| Crystal | Theory | Remark | Threshold shift [V] |
|---|---|---|---|
| amorphous SiO<sub>2</sub>/HfO<sub>2</sub> interface modified by an oxide layer of 75 at.% Ag and 25 at.% Ce on a cation basis | ML-DFT (r2SCAN) | a learned potential made the glass; this method failed a lab check; the HfO2 is largely crystalline | -0.783 |
| amorphous SiO2/HfO2 with an oxide layer of 50% Bi and 50% U | ML-DFT (r2SCAN) | a learned potential made the glass; this method failed a lab check; the HfO2 is largely crystalline | -0.387 |